Task: estimate the ML-r2SCAN+rVV10 with HSE06 band edges result for the FeSi(100)/tetragonal BaTiO3(100) interface.
Answer: band offset VBM(FeSi) − VBM(BaTiO3) 2.25 eV